Surrogate-model predictions

Formula, Theory, Interfacial work of separation [J/m²]
V3Sn(110)/Ta2N(10-10) stack, estimated r²SCAN+rVV10, 5.28